Estimates only: a machine-learned model predicted what each named method would give, and no value below is a calculation or measurement. Some random noise has been added.

Within the ML-HSE06 approximation, the binding energy of the complex for neutral pair from neutral constituents (> 0 is attractive) for a complex of a P-on-O substitution and an Ag-on-Be substitution in wurtzite BeO (P6<sub>3</sub>mc, hexagonal) takes the value about 2.71 eV.
For the segregation energy (negative when the best interface site is more stable than a site inside the semiconductor) of the Gd$_3$Si$_5$/Ge (100) heterointerface hosting Al at an interstitial site (remark: an idealized interface), ML-r2SCAN yields -2.96 eV.
ML-r2SCAN+rVV10 predicts the work of separation (relaxed, with the impurity staying on whichever surface gives the lower energy) for CaF$_2$ (111) coated with Rh (001), with 4.9 Si atoms per square nanometre at the boundary (remark: this method failed a lab check: a work of adhesion's change between two substrates) to be about 0.8 J/m².
ML-r2SCAN predicts the segregation energy (minimum dopant energy over interface sites minus its energy within the semiconductor) for the Mg/Si (100) heterointerface hosting one Pt atom in an interstitial position (remark: an idealized interface) to be -2.7 eV.
With exchange and correlation described by ML-HSE06, the complex binding energy (energy released on pairing) for neutral defects for a vacancy of O next to Li on Sn's site in alpha-SnO (P4/nmm) is 2.0 eV.
Based on ML-HSE06, the interstitial detachment energy (cost of moving the added interstitial far from the cluster, all species neutral) for the N_i defect trapped by the dopant-decorated vacancy In4V in Si (silicon) is estimated at 2.0 eV.
The entry for an interface holding B impurities at 5.3e14 cm⁻² between RuAl (110) and Sr-terminated SrHfO$_3$ (101) (remark: not checked against measurements) records the ML-r2SCAN work of separation as 1.9 J/m².
Our ML-r2SCAN estimate of the dopant segregation energy (positive if the dopant prefers the semiconductor interior to every interface site) for the F_i defect at the interface of Ge (110) with an overlayer of PtSi (remark: an idealized interface) is -0.8 eV.
